Surrogate-model predictions

Compound & Method & Remark & Work of separation per unit area [J/m2] \\
\hline
Fm-3m Co2MnSi(110) on Pm-3m Na3OCl(110) & ML-r²SCAN+rVV10 & this method failed a lab check: work of separation & 0.68 \\
Fm-3m Pd(100) on P42/n Zr3Si(100) & ML-r²SCAN+rVV10 & - & 4.77 \\
cubic Fe(110)/hexagonal WN(0001) interface & ML-r²SCAN+rVV10 & - & 5.96 \\
P63/mmc LiO(10-10) on Cmcm CsCuO(010) & ML-r²SCAN+rVV10 & - & 0.62 \\